(100) Sc8BaAs5Se5 surface (P2/m)
functional: ML-r2SCAN+rVV10
surface energy γ: 0.67 J/m²

amorphous 64.8ZrO2–25.3HfO2–9.9Bi2O3 (mol%)
functional: ML-r2SCAN+rVV10
remark: a learned potential made the glass
density (d): 7.05 g/cm3

InAl3Te4 (P63mc)
functional: ML-r2SCAN and r2SCAN+rVV10
clamped-ion dielectric permittivity ε(∞): 7.41

MoSn2 (Pnma), (011) surface
functional: ML-r2SCAN
meta-GGA (r2SCAN) adsorption energy for *N: -0.73 eV

interface between Ru3Ag and a-SiO2
functional: ML-r2SCAN
remark: a learned potential made the glass
unrelaxed interfacial separation energy per unit area: 0.43 J/m²

(10-14) LaRbS2 surface (R-3m)
functional: ML-r2SCAN
IP: 4.76 eV

(104) Pd3Au4Co surface (P4/mmm)
functional: ML-RPBE
ΔE_ads(CO) at the RPBE level: -1.19 eV

amorphous 92.2ZrO2–3.6Al2O3–4.1TeO2 (mol%)
functional: ML-r2SCAN
remark: a learned potential made the glass
static k value: 22.8

AcZrNbO6 (P-31c), (21-31) surface, from the bulk band edges
functional: ML-HSE06
IP: 7.72 eV

(310) Rh8La3Li surface (C2/m)
functional: an ML model of the study of adsorption in HSE06 (starting from r2SCAN's structures)
CO adsorption energy (HSE06): -2.77 eV

Al5Mo (P6322), Al vacancy migration, path: the easiest
functional: ML-r2SCAN on a learned potential's paths
diffusion barrier: 0.61 eV

Mg3Ta4Si2 (P63/mmc)
functional: ML-r2SCAN
formation energy: -0.17 eV per atom

BiSbO2S (I-4)
functional: ML-r2SCAN
me*: 0.43 m_0

Al4C3 (R-3m), substitutional Fe impurity at the C site
functional: an ML model of the study of a defect (r2SCAN+rVV10, against HSE06's band edges)
remark: further charges may be stable
E_f(defect) at EF = (EV + EC)/2 for the most favorable chemical potentials: 2.84 eV

body-centered cubic lithium(111) grown on body-centered cubic niobium(110)
functional: ML-r2SCAN+rVV10
remark: this method failed a lab check
W_sep: 1.89 J/m²

amorphous Si0.82Mg0.11Zr0.07O0.702N0.792
functional: ML-r2SCAN+rVV10
remark: a learned potential made the glass
energy of formation: -1.94 eV per atom

AlGeP3 (Pnma), neutral Al vacancy, Al-rich chemical potentials
functional: ML-r2SCAN
ΔEf: 3.39 eV

Ti10Pd2Ca (Fmmm), Ti/Pd site exchange, charge: 0
functional: ML-r2SCAN
defect formation energy E_form of a closely spaced antisite pair: 0.40 eV

amorphous Al57Si43 oxide
functional: ML-r2SCAN with HSE06's shift
remark: a learned potential made the glass; this method failed a lab check
predicted Tauc-plot optical bandgap: 6.16 eV

hexagonal silicon nitride (10-10) grown on cubic lanthanum nitride (100)
functional: ML-r2SCAN+rVV10
remark: this method failed a lab check
W_sep: 2.64 J/m²

Rh2Mn5 (R-3m)
functional: ML-r2SCAN
bulk modulus B: 125 GPa

V2FeCoP2 (Pmc21)
functional: ML-r2SCAN
room-temperature resistivity: 148 μΩ cm

(11-1) Rb2TeSe4 surface (C2/m)
functional: ML-r2SCAN+rVV10
IP: 4.31 eV

InGaAs (87.5% In)/magnesium selenide heterostructure (substrate: GaSb(001))
functional: ML-HSE06 + SOC
remark: this method failed a lab check
valence-band edge of In0.875Ga0.125As above that of MgSe: 1.68 eV

Ta18Al7Te12 (Pmma)
functional: ML-PBEsol
formation energy: -0.34 eV per atom

Ru4LaCsAs4 (P4/mmm)
functional: ML-r2SCAN
formation energy: -0.70 eV per atom

I in the Rh matrix (T = 600 K)
functional: ML-r2SCAN
free energy of solute segregation to grain boundaries: -1.32 eV

Pt5ScRh6 (Immm), (011) surface
functional: ML-r2SCAN
electron work function: 4.74 eV

KCa4B3O9 (Ama2), substitutional Br impurity at the O site
functional: ML-HSE06
remark: further charges may be stable
(0/-1) thermodynamic transition level above the valence band edge: 5.02 eV

Sr2ScUO6 (Fm-3m)
functional: ML-r2SCAN+U
me*: 2.42 m_0

P63/mmc Pt2Si3(0001) on Pnma SrH2(001), fit 4
functional: ML-r2SCAN+rVV10
remark: this method failed a lab check
W_sep: 1.68 J/m²

BiVO4 (I41/amd)
functional: ML-r2SCAN
optical dielectric constant calculated with r2SCAN: 5.35